Machine-learning estimates, not calculations

crystal  system  theory  binding energy for all-neutral constituents [eV]
wurtzite AlN  interstitial C beside substitutional Se on the N sublattice  surrogate HSE06  2.68